Neural-network predictions for known or invented materials.

Formula  Space group  Functional  Estimated band-gap energy [eV]
rhombohedral MnLiNa₂Cl₆  R3  ML-HSE  1.31
monoclinic Pd₃CrN₄  P2/m  ML-HSE  0.00
monoclinic Li₆AtBr₅  C2/m  ML-DD-RSH-CAM with spin-orbit coupling  6.02
tetragonal Mg₅Be₃Se₈  P4₂/m  ML-DD-r2SCANH  4.43
trigonal In₄Ba₂TeP₃  P3m1  ML-HSE  0.00
K3PaBr6  Cm  ML-HSE  1.74
monoclinic Ni₆Si₃O₁₃H₂  Cm  ML-HSE  4.53
rhombohedral Mg₄CaO₅  R3̄m  ML-HSE  6.00
triclinic C₁₂H₉YO₄  P1̄  ML-HSE  4.09
MgGa2GeN4  I-42m  ML-GW (G₀W₀@HSE06)  4.10
Li5InF8  P4332  ML-HSE  8.04
LiCu2SbS4  P31  ML-HSE  1.35